According to ML-r2SCAN+rVV10, Bi₃₁MoAsTe₇Se₂₄ (#8) has a G of 17.3 GPa.

At the ML-hybrid DFT (HSE06) level, the Fe self-interstitial in iron vanadate (#63) (remark: further charges may be stable) shows an acceptor level (0/−) above E_v of 3.41 eV.

According to ML-r2SCAN+rVV10, HfIrTe (#216) has a G of 34.3 GPa.

At the ML-DFT (r2SCAN) level, Zr5Ge4 (Cmce) shows a room-temperature resistivity of 60 μΩ-cm.

According to ML-r2SCAN+rVV10, CsDyBeS3 (Cmcm) has a heat of formation of -1.87 eV per atom.

At the ML-DFT (r2SCAN) level, In₄Si₃S₁₂ (#14) shows a m_e* of 0.40 mₑ.

According to ML-r2SCAN+rVV10 with HSE06 band edges, the tetragonal ZnGa₂Se₄(100)/cubic CaTe(100) heterointerface has a valence band discontinuity ΔE_v (positive if higher in the film) of -1.93 eV.

At the ML-DFT (r2SCAN) level, Y₅Ca₄Zr (#123) shows a ħω_p of 1.94 eV.

At the ML-r2SCAN+rVV10 with HSE06 band edges level, a substitutional Te impurity at the S site in W₂SeS₃ (#6) (in the growth regime where the defect forms most readily) (remark: further charges may be stable) shows a defect formation energy at mid-gap of 0.21 eV.

According to an ML model of the study of a defect (r2SCAN, against HSE06's band edges), a substitutional C impurity at the N site in Zn₆Ga₁₁Al₃Ge₆N₂₆ (#143) (remark: further charges may be stable) has a defect formation energy at mid-gap under the most favorable growth conditions of 2.13 eV.

At the ML-r2SCAN+rVV10 level, the rock salt-type NaF(001)–Cd(0001) interface (remark: this method failed a lab check) shows a work of separation (WoS) of 0.30 J m⁻².

At the ML-r2SCAN+rVV10 with HSE06 band edges level, F-43m BeSe(110) on P4bm Ba2TiSi2O8(100) shows a valence band discontinuity ΔE_v (positive if higher in the film) of 3.28 eV.

At the ML-DFT (r2SCAN) level, K2SrCeO4 (P2/m) shows a m_e* of 33 mₑ.

At the ML-DFT (r2SCAN) level, TlThTe₂Br (#11) shows an ε_elec from r2SCAN of 6.65.

At the ML-HSE06 + SOC level, the AlSb/Al₀.₈₁₂₅Ga₀.₁₈₇₅As₀.₂₅Sb₀.₇₅ heterojunction on a (110) In₀.₂₉₇Ga₀.₇₀₃As substrate (remark: this method failed a lab check) shows a valence band discontinuity ΔE_v (positive if higher in the first layer) of 0.14 eV.

At the ML-RPBE level, the (112̄0) face of RhZr₃S₆ (#148) shows an energy of adsorption of CH₃ (GGA-RPBE) of 0.68 eV.

At the ML model of a dielectric-dependent hybrid + SOC level, LaAl0.5Y0.5O3/SrHfO3 on Ba0.5Pb0.5SnO3(001) (remark: this method failed a lab check) shows a conduction band discontinuity ΔE_c (positive if higher in the second layer) of -0.65 eV.

According to ML-r2SCAN with HSE06 band edges, a substitutional vanadium impurity at the Nb site in gallium niobate (#12) (remark: further charges may be stable) has an acceptor level (0/−) above E_v of 3.42 eV.

At the ML-r2SCAN+U+rVV10 level, Rb2Fe2Br3F3 (R32) shows an effective mass of holes of 21.1 mₑ.

According to ML-DFT (r2SCAN), the (0 1 1) face of GaTi₂SbO₈ (#14) has a surface energy σ of 1.13 J m⁻².

At the ML-DFT (r2SCAN) level, YPdGe3 (P2/m) shows a heat of formation of -0.60 eV per atom.

According to ML-r2SCAN+rVV10 with HSE06 band edges, the rhombohedral Al₂O₃(011̄2)/cubic C(100) heterointerface has a valence band discontinuity ΔE_v (positive if higher in the film) of -3.61 eV.

According to ML-DFT (r2SCAN), sodium zinc phosphate (#14) has a bulk elastic modulus of 51.1 GPa.

At the ML-r2SCAN+rVV10 level, a-SbTeSe (atomic ratio Sb:Te:Se = 15:13:72) (remark: a learned potential made the glass) shows a Young's modulus of elasticity of 16.1 GPa.